Estimates for ideal, clean interfaces

At the estimated r2SCAN+rVV10 level, a film of Pt₂Ge (101̄0) on Co₂FeAl (111) shows a work of separation of 3.9 J/m^2.
At the estimated r2SCAN+rVV10 level, Imma BaAg2(011) on Cmcm ZrSi2(001) shows a work of separation of 1.37 J/m^2.
According to estimated r2SCAN+rVV10, a film of silver (100) on copper diselenide (010) has a work of separation of 1.1 J/m^2.
At the estimated r2SCAN+rVV10 level, a film of nickel diantimonide (010) on diyttrium carbide (101̄4) shows a work of separation of 2.14 J/m^2.